These notes report only estimates from a machine-learned model of what the named methods would give, not calculations or measurements. Some random noise has been added.

The ML-r²SCAN result for the segregation energy (best interface site versus semiconductor bulk, negative values favour pile-up) of the Al-on-Si substitution at the PdGa5 (relaxed from COD 1522867)/Si(001) interface (remark: an idealized interface) is -1.51 eV.
The ML-r²SCAN value of the interface segregation energy for S at a site normally held by Ge at the interface of Ge(001) with an overlayer of VRh3 (relaxed from COD 1523066) (remark: an idealized interface) is -2.32 eV.
Next is an interface between TiNi2Ga (relaxed from COD 1522461) and Si(111) containing B at a site normally held by Si (remark: an idealized interface), where ML-r²SCAN puts the segregation energy (dopant energy at the best interface site minus that inside the semiconductor) at about 0.2 eV.
The table lists the ML-r²SCAN dopant segregation energy (positive if the dopant prefers the semiconductor interior to every interface site) for the Au interstitial at the buried interface of FeGe-covered Ge(001) (remark: an idealized interface) as -2.31 eV.
Within the ML-r²SCAN approximation, the dopant segregation energy (best interface site relative to the semiconductor interior, negative if the interface is preferred) for substitutional Si at an interface site in the Tl/Ge(111) stack (remark: an idealized interface) takes the value 0.01 eV.
Within ML-r²SCAN, the interface segregation energy (lowest-energy interface site minus semiconductor bulk site) for the Na/Si(110) heterointerface hosting a single Mn interstitial (remark: an idealized interface) comes to -1.6 eV.
For the Cr interstitial at the junction of Ti5Si3 and SiGe(001) (remark: an idealized interface), we find the ML-r²SCAN segregation energy per dopant atom to be about -3.5 eV.
For substitutional Zn on the Si site sitting between the V2H film and the Si(001) surface (remark: an idealized interface), ML-r²SCAN gives the dopant segregation energy as about -1.6 eV.
Estimated minimum segregation energy (interface minus semiconductor interior, at the most favourable site) for one Mn atom in an interstitial position located at the Si(001)/ZrVSi boundary (remark: an idealized interface) (ML-r²SCAN): -2.4 eV.
At the ML-r²SCAN level, the dopant segregation energy for an interstitial Li atom in the interfacial region of NbB/Si(111) (remark: an idealized interface) is about -1.0 eV.
If ML-r²SCAN is used for a single In atom replacing Ge at the boundary between Ge(001) and a film of Ca5Si3 (remark: an idealized interface), the resulting best-site segregation energy is -1.2 eV.
For Sn on a host lattice site at an interface site in the VCoSi/Si(111) stack (remark: an idealized interface), the segregation energy per dopant atom expected from ML-r²SCAN is 0.0 eV.
The ML-r²SCAN prediction for the dopant segregation energy of one Cr atom in an interstitial position at the interface that SiGe(001) forms with Ti0.6Zn0.4O1.6 (remark: an idealized interface; a learned potential made the glass) is -0.72 eV.
With the ML-r²SCAN functional, the segregation energy (final minus initial energy as the dopant leaves the semiconductor interior for the best interface site) for Zr2Cu on Si(111) with As on the Si sublattice at the interface (remark: an idealized interface) works out to about -1.0 eV.
